According to ML-r2SCAN, hexagonal Zr3Ru2PdGa3 (P-62m, hexagonal) has a bulk modulus B0 of 162 GPa.

At the ML-r²SCAN+rVV10 level, W(110) on C(111) (diamond structure) (remark: this method failed a lab check) shows an ideal work of separation (W_sep) of 2.99 J/m2.

According to ML-r²SCAN+rVV10, Si0.7B0.19Al0.11Ox glass (remark: a learned potential made the glass) has a Young's modulus (Y) of 59 GPa.

At the ML-r2SCAN level, tetragonal Ta4PdP (P4/mcc, tetragonal) (remark: without LO-TO splitting) shows a highest optical phonon frequency at Γ of 359 cm-1.